Neural-network predictions (not first-principles results)

crystal; space group; theory; Debye temperature of the mean phonon frequency [K]
rubidium hexafluorostannate(IV); #225; ML-r2SCAN; 431
KHSO3; #2; ML-r2SCAN; 1146
Pb(N3)I; #11; ML-r2SCAN; 742
ScTa2S4; #44; ML-r2SCAN; 471
CdInS2; #156; ML-r2SCAN; 314
Y2Al13In6Ru2; #164; ML-r2SCAN; 358
La4PNSe2; #10; ML-r2SCAN; 291
In2IrO6; #58; ML-r2SCAN; 676
PdSe2O7; P21/c; ML-r2SCAN; 748
Bi2MnFeO6; #1; ML-r2SCAN+U; 574
P7Pt21Se3S; #107; ML-r2SCAN; 329
KNaB2O(AsO4)2; Pnma; ML-r2SCAN; 927
Mo2SiO5; #194; ML-r2SCAN; 847
RbTbGeS4; P21; ML-r2SCAN+rVV10; 365
PdAs2S4; C2/m; ML-r2SCAN+rVV10; 385
Rb2InAgCl3F3; #6; ML-r2SCAN+rVV10; 306